Rough figures, taken from calculations and perturbed at random

bixbyite In2O3, F_i interstitial
functional: approximate HSE06
remark: F_i can rearrange into a lower defect
E(0/-1) − E_VBM: 0.8 eV

monoclinic HfO2 (space group P21/c), Si replacing a Hf atom next to Zr substituting for Hf
functional: approximate HSE06
transition level above valence band (0/-1): 5.03 eV